Task: estimate the ML-HSE06 hybrid DFT result for SrYCuCoO5 (P4mm).
Answer: electronic contribution to the dielectric constant 4.99